Neural-network predictions for possibly hypothetical materials:

| crystal | method | remark | barrier height for electrons going from β-Al₀.₇₅In₀.₅Ga₀.₇₅O₃ to β-Al₀.₇₅In₀.₂₅GaO₃ [eV] |
|---|---|---|---|
| β-Al₀.₇₅In₀.₅Ga₀.₇₅O₃/β-Al₀.₇₅In₀.₂₅GaO₃ interface, coherently strained to (001)-oriented β-AlIn₀.₂₅Ga₀.₇₅O₃ | an ML model of a dielectric-dependent hybrid with spin–orbit coupling | this method failed a lab check | 0.42 |